Estimates, from a fitted model

Columns: ML-estimated static dielectric constant; ML-estimated band-gap energy [electronvolts]
K2O3Ti (P21/c) is 9.6 4.25
BiEuO3 is 26.6 2.55
TbTiTa0.98Nb0.02O6 is 31.5 3.51
B5Ca2ClO9 is 7.7 6.89
Ca5Nb4O15 is 39.7 4.06
CuGe2Sr2Te7 is 14.4 0.73
EuNbO6Sr2 is 31.5 3.46
CuO19P4Sr3Ta2 is 10.0 3.18
CrCs2LiO4 is 9.2 1.56
B5LaNiO10 (P21/c) is 8.7 4.64
B5Ca2Li3O11 is 7.8 7.05
Te3Y2 is 16.8 1.15
La1.77Sr0.23FeO4 is 29.0 2.24
AgTa0.85Nb0.15O3 is 336 3.02
Fe2O12Se3 is 9.6 2.36
BCuSe2 is 9.0 3.01
HoIS (Pmmn) is 9.0 3.58
LaCuS1.94Se0.06 is 17.9 2.29
Ba2Br2HfO3 is 11.7 5.10
Na0.08Li2.92Sb is 13.2 1.56
Ba2IrMnO6 is 22.5 0.42
K(NH3)NH2 is 5.4 4.08
Ba2TeP2S5.4O3.6 is 9.3 3.08
Sc0.4Al1.6FeS4 (Fd-3m) is 15.5 1.54
Sm2CdO4 (I4/mmm) is 18.8 3.81
AgGaO1.8S0.2 is 10.9 2.26
Ba5Nb2O15Sb2 is 24.0 3.70
Ba1.8Ca0.2TbNbCe0.018O6.04 is 41.5 3.72
Al2As6GaIn3 is 12.9 1.30
Mn2W3O8 (C2/c) is 13.4 1.62
Ba2Yb0.95Dy0.05NbCe0.018O6.04 is 34.6 3.87
Br8Mo4O13P2 is 7.0 2.00